ML-r²SCAN gives WNi₄Au [F4̄3m, cubic] a reflectance (450 nm) of 62 %.

ML-r²SCAN gives Y₂Ta₂TcGe₄ [P2₁/c, monoclinic] a Young's modulus of 212 GPa.

ML-r2SCAN shifted to the HSE06 gap predicts that Y3CoSe6 [Pnnm] has an efficiency of an ideal solar cell 0.5 μm thick by direct absorption of 22 %.

ML-HSE06 gives LiZn₂InS₄ [I4̄2m, tetragonal] an estimated least direct gap of 3.2 eV.

ML-r²SCAN gives Y₃Zr₃AlAsPd [P6̄2m, hexagonal] an estimated band gap with spin-orbit coupling of 0.0 eV.

ML-r²SCAN gives La₂ZnSnBi₃ [P4̄m2, tetragonal] an interband ε2 (0.5 eV) of 44.

ML-HSE06 gives a (010) slab of Ir₂MnSiSe₃S [Cm, monoclinic] (from the bulk band edges) an electron affinity of 4.3 eV.

ML-r2SCAN+rVV10 gives Na₈Bi₂Se [Immm, orthorhombic] a highest longitudinal phonon frequency at gamma of 209 cm-1.

ML-r²SCAN predicts that Sr₂TiNbN₄ [P2/m, monoclinic] has an absorption of a small sphere in water (700 to 1350 nm) of 16 μm²/μm³.

ML-r²SCAN predicts that Na₄OsH₆ [R3̄c, rhombohedral] has a total infrared intensity of 7328 km/mol.

ML-r²SCAN gives Ca₈Ga₁₃Te₆As₂ [Immm, orthorhombic] a Debye temperature of the mean phonon frequency of 251 K.

ML-r²SCAN gives ScAu₃ [Pmmn, orthorhombic] a reflectance (633 nm) of 54 %.

ML-r²SCAN gives CaTiO₃ [R3̄, rhombohedral] a reflectance below the gap of 0.12.

ML-r2SCAN+rVV10 predicts that K₃YBi₂S₆ [C2/m, monoclinic] has a cohesive energy with spin-orbit coupling of 3.8 eV/atom.

ML-r²SCAN gives Sc₅Fe₄Au [P4/mmm, tetragonal] a Debye temperature of 275 K.

ML-r²SCAN predicts that V₂IrC [R3̄m, rhombohedral] has a rms Fermi velocity of 4.4 ×10⁵ m/s.